Estimates, from a fitted model

# ML-estimated band gap [eV]; ML-estimated bulk modulus [GPa]; ML-estimated Debye characteristic temperature [K]
Ga1.88Cu0.12S2.7, 2.59, 48, 308
La2NiO5Sr, 2.48, 120, 361
Br3C4H9Sn, 3.79, 9, 168
H9La3O3PSe, 2.92, 48, 317
FeAgSeF, 1.42, 62, 207
Ba0.25Pb0.75SbO2Br (I4/mmm), 2.79, 42, 198
CsSnF2.19I0.81, 3.28, 14, 136
Ga0.96Al0.04N, 3.42, 200, 633
KAl0.08Se1.92S6, 2.20, 12, 175
In0.37Ga0.63N, 2.11, 160, 511
Eu3O7RbZn2, 3.08, 110, 339
Ba3CaGe3In8S22, 2.90, 39, 235
Gd5I3O10Se2, 3.46, 77, 253
Ba2InLaSe5, 2.31, 42, 205
CsV10S16, 0.20, 73, 361
GaAs0.02P0.98, 2.23, 90, 442
BaCu2Sn0.86Ge0.14Se4, 1.61, 44, 218
Li6PS5Cl0.99F0.01 (F-43m), 3.85, 34, 357
As2Ca3GeSe8, 1.45, 37, 220
In1.67Ga0.33HgSe4, 1.49, 35, 177
Ca2C, 1.50, 51, 379
Ge2NiO6Sr, 3.70, 110, 442
Bi2ClS4Tl, 1.28, 35, 174
Ga0.4Al1.6Te3, 1.55, 29, 200